# Predictions of a model fitted to DFT for possibly hypothetical materials (not first-principles results)

According to ML-r2SCAN, monoclinic Na₃(SbO₄)₂ (P2₁/c) has a bulk modulus of 50.0 GPa.